Predictions of a model fitted to DFT for possibly hypothetical materials:

When Li incorporated on the Zn sublattice (LiZn) in AgZn2AlTe4 (I-42m) is calculated with ML-DFT-HSE06 (remark: further charges may be stable), the transition level above valence band (0/-1) is 0.0 eV.
When a vacancy on the In sublattice (VIn) in InLaN2 (Pna21) is calculated with ML-r2SCAN with HSE06 band edges (remark: further charges may be stable), the transition level above valence band (0/-1) is 1.4 eV.
We ran ML-DFT-HSE06 on a vacancy on the As sublattice (VAs) in Zn4Fe6Te15As10S10 (Cm) (remark: further charges may be stable) and found that its transition level above valence band (0/-1) is 0.4 eV.
We ran ML-DD-RSH-CAM on Sn on In's site in Ba4In2Te2Se5 (P4/mbm) (remark: further charges may be stable) and found that its transition level above valence band (0/-1) is 2.0 eV.
When As incorporated on the Se sublattice (AsSe) in KCuSe3 (P21/c) is calculated with ML-r2SCAN+rVV10 with HSE06 band edges (remark: further charges may be stable), the transition level above valence band (0/-1) is 0.8 eV.
When Sn incorporated on the Sb sublattice (SnSb) in aluminum antimonide (P63mc) is calculated with ML-r2SCAN+rVV10 with HSE06 band edges (remark: further charges may be stable), the transition level above valence band (0/-1) is 0.1 eV.
When Zn incorporated on the Ge sublattice (ZnGe) in Ca2GeSiN4 (I-4) is calculated with ML-r2SCAN with HSE06 band edges (remark: further charges may be stable), the transition level above valence band (0/-1) is 1.2 eV.
When vanadium incorporated on the Sn sublattice in ZrSn3O8 (P-421m) is calculated with ML-r2SCAN with HSE06 band edges (remark: further charges may be stable), the transition level above valence band (0/-1) is 3.0 eV.
We ran ML-r2SCAN with HSE06 band edges on Sn incorporated on the As sublattice (SnAs) in Ca5Ga2As6 (Pbam) (remark: further charges may be stable) and found that its transition level above valence band (0/-1) is 0.4 eV.
We ran ML-DFT-HSE06 on Al incorporated on the Si sublattice (AlSi) in Sr3Ta6Si4O26 (P-62m) (remark: further charges may be stable) and found that its transition level above valence band (0/-1) is 0.9 eV.
When Ni on Mg's site in MgZn2Se2S (Cmc21) is calculated with ML-DFT-HSE06 (remark: further charges may be stable), the transition level above valence band (0/-1) is 2.2 eV.
When Br on Se's site in AgAlSe2 (I-42d) is calculated with ML-r2SCAN with HSE06 band edges (remark: further charges may be stable), the transition level above valence band (0/-1) is 2.3 eV.